Estimated by a model fitted to DFT

crystal & symmetry & case & theory & remark & (+1/0) level relative to the valence band maximum [eV] \\
\hline
θ-Al$_2$O$_3$ & C2/m, #12 & Cl-Nb pair (Cl$_{\mathrm{O}}$–Nb$_{\mathrm{Al}}$) & ML-DFT-HSE06 & shallow levels aren't counted & 5.41 \\